Surrogate-model predictions

monoclinic Ga2O3, first-neighbour pair formed by C occupying one Ga site and W substituting for Ga | estimated HSE06 | binding energy when E_F lies at the conduction band's bottom: 0.46 eV
wurtzite GaN, complex of titanium at a gallium site and an extra, interstitial nickel atom | ML-predicted HSE06 | binding energy, neutral complex from neutral partners: 0.44 eV
ferroelectric orthorhombic HfO2, Si on the O sublattice adjacent to one Zr atom in place of a host Hf atom | estimated HSE06 (remark: shallow levels aren't counted) | ε(+4/+2) − E_V: 2.79 eV
Hf0.5Zr0.5O2 in hafnia's polar orthorhombic form, with Hf and Zr in alternate (001) planes, Cu_Hf-V_Hf complex | surrogate HSE06 | binding energy (positive if they attract) (Cu_Hf(-1) + v_Hf(-1) → Cu_Hf–v_Hf(-2)): 1.18 eV
bixbyite In2O3, indium atom occupying an oxygen site next to interstitial lithium | ML-estimated HSE06 (remark: shallow levels aren't counted) | transition level above valence band (+2/0): 1.84 eV
3C-SiC, C-site La with an adjacent C vacancy in charge state +3 | ML-predicted HSE06 | migration enthalpy: 6.21 eV
alpha-quartz SiO2 (space group P3221), N_i defect directly beside the Si monovacancy | ML-HSE06 (remark: shallow levels aren't counted) | transition level above valence band (+1/0): 2.67 eV
rutile GeO2 (space group P42/mnm), nearest-neighbor pair of a Cl atom at an interstitial site and a C_O substitution | estimated HSE06 | pair binding energy at total charge +7: -0.73 eV
α-Ge, complex of O replacing a Ge atom and interstitial Li | ML-HSE06 (remark: shallow levels aren't counted) | 0/-1 level relative to the VBM: 0.45 eV
ZrO2, Co interstitial in charge state 0, tetragonal | estimated r2SCAN | migration barrier: 1.46 eV
SiGe, ordered as zinc blende (the real alloy is random), Se on Si's site next to interstitial Na | ML-predicted HSE06 | binding energy (attraction positive) for Se_Si(+2) + Na_i(+1) → Se_Si–Na_i(+3): -0.61 eV
sapphire (Al2O3), substitutional In on the Al site adjacent to the Br-on-O substitution | ML-HSE06 (remark: shallow levels aren't counted) | +3/+2 thermodynamic level (from VBM): 0.12 eV
2H-MoS2 (space group P63/mmc), Li at an interstitial site paired with the V_S defect at nearest-neighbour distance | surrogate HSE06 (remark: shallow levels aren't counted) | +1/0 ionization level above the VBM: 0.31 eV
wurtzite ZnO, nearest-neighbor pair of interstitial Zn and an Al_Zn substitution | estimated HSE06 | charge-neutral pair binding energy: -0.68 eV
hexagonal La2O3, La_O substitutional defect and the Ta_La substitutional defect side by side | ML-HSE06 | binding energy (positive if they attract) (La_O(-1) + Ta_La(0) → La_O–Ta_La(-1)): 1.85 eV
Si-I, P on Si's site next to interstitial Cr | estimated HSE06 (remark: shallow levels aren't counted) | CBM-referenced depth of ε(+2/+1): 0.57 eV